Estimated by a model fitted to DFT

Task: estimate the surrogate r2SCAN+rVV10 result for InTaO₄(010) covered by V₅Si₃(101) (remark: this method failed a lab check: work of separation).
Answer: work of interfacial separation 2.6 J m⁻²

Task: estimate the surrogate r2SCAN+rVV10 result for Pm-3m ErMg(111) on Pn-3m SiC2N4(111) (remark: this method failed a lab check: work of separation).
Answer: work of interfacial separation 2.12 J m⁻²

Task: estimate the surrogate r2SCAN+rVV10 result for C2/m Pt3Si(11-1) on P63/mmc Mg(10-10).
Answer: work of interfacial separation 3.06 J m⁻²

Q: What does surrogate r2SCAN+rVV10 give for Rb₂Te(110) covered by MgSe(100)?
A: The work of interfacial separation is 0.32 J m⁻².

Task: estimate the surrogate r2SCAN+rVV10 result for ZnCN₂(110) covered by NbGe₂(101̄0) (remark: this method failed a lab check: work of separation).
Answer: work of interfacial separation 1.13 J m⁻²

Q: What does surrogate r2SCAN+rVV10 give for the AlN(101̄0)–Ce(111) interface (remark: this method failed its lab check)?
A: The work of separation (WoS) is 2.37 J m⁻².

Task: estimate the surrogate r2SCAN+rVV10 result for BaGeO₃(001) covered by Cu(100) (remark: this method failed a lab check: work of separation).
Answer: work of interfacial separation 0.77 J m⁻²

Q: What does surrogate r2SCAN+rVV10 give for AlGaAs₂(112) [zincblende (110)] covered by LiTl(110) (remark: this method failed a lab check: work of separation)?
A: The work of interfacial separation is 0.95 J m⁻².

Q: What does surrogate r2SCAN+rVV10 give for CuGaS₂(110) covered by cubic CuI(110)?
A: The work of interfacial separation is 0.34 J m⁻².

Q: What does surrogate r2SCAN+rVV10 give for P63/mmc AuSn(10-10) on P63mc BeO(10-10) (remark: this method failed a lab check: work of separation)?
A: The work of interfacial separation is 0.62 J m⁻².

Q: What does surrogate r2SCAN+rVV10 give for ZrSi₂(010) covered by NiSb(101̄0)?
A: The work of interfacial separation is 2.11 J m⁻².

Task: estimate the surrogate r2SCAN+rVV10 result for I4/mcm CuAl2(110) on Pm-3m NbIr3(111).
Answer: work of interfacial separation 4.64 J m⁻²